Output of a DFT surrogate for possibly hypothetical materials:

Calculations on amorphous La0.8Tm0.2O1.5 on InGaAs2 with ML-r2SCAN with hybrid band edges (remark: a learned potential made the glass; this method failed a lab check; 4f levels left out) yield an electron barrier height of 2.73 eV.

With ML-r2SCAN and r2SCAN+rVV10, we obtain for NaYBr4 (space group P2/c) an optical permittivity ε_opt of 3.09.